Predictions of a model fitted to DFT for materials that may not exist (not first-principles results):

We ran ML-r2SCAN meta-GGA on a Ti3Pd/a-HfO2 gate stack (remark: a learned potential made the glass) and found that its work of separation with slabs frozen at the interface geometry is 3.66 J/m2. We ran ML-r2SCAN meta-GGA on OsTa on amorphous ZrO2 (remark: a learned potential made the glass) and found that its work of separation with slabs frozen at the interface geometry is 3.67 J/m2. When CrTi on amorphous ZrO2 is calculated with ML-r2SCAN meta-GGA (remark: a learned potential made the glass), the work of separation with slabs frozen at the interface geometry is 4.21 J/m2. We ran ML-r2SCAN meta-GGA on a NbSi/a-HfO2 gate stack (remark: a learned potential made the glass) and found that its work of separation with slabs frozen at the interface geometry is 1.71 J/m2. We ran ML-r2SCAN meta-GGA on an AlCo/a-ZrO2 gate stack (remark: a learned potential made the glass) and found that its work of separation with slabs frozen at the interface geometry is 2.43 J/m2. When crystalline Nb3LuN4 on amorphous HfO2 is calculated with ML-r2SCAN meta-GGA (remark: a learned potential made the glass), the work of separation with slabs frozen at the interface geometry is 2.16 J/m2. When crystalline MoSc on amorphous HfO2 with 7 O/nm² between them is calculated with ML-r2SCAN meta-GGA (remark: a learned potential made the glass), the work of separation with slabs frozen at the interface geometry is 3.62 J/m2. When OsSi on amorphous HfO2 is calculated with ML-r2SCAN meta-GGA (remark: a learned potential made the glass), the work of separation with slabs frozen at the interface geometry is 1.86 J/m2. When a W3In/a-ZrO2 gate stack is calculated with ML-r2SCAN meta-GGA (remark: a learned potential made the glass), the work of separation with slabs frozen at the interface geometry is 0.99 J/m2. When Lu on amorphous HfSiO4 is calculated with ML-r2SCAN meta-GGA (remark: a learned potential made the glass), the work of separation with slabs frozen at the interface geometry is 3.72 J/m2. When a Pb3V/a-Al2O3 gate stack is calculated with ML-r2SCAN meta-GGA (remark: a learned potential made the glass), the work of separation with slabs frozen at the interface geometry is 0.31 J/m2. We ran ML-r2SCAN meta-GGA on largely disordered In3Ca on amorphous ZrO2 with 4.5 O/nm² between them (remark: a learned potential made the glass) and found that its work of separation with slabs frozen at the interface geometry is 3.07 J/m2.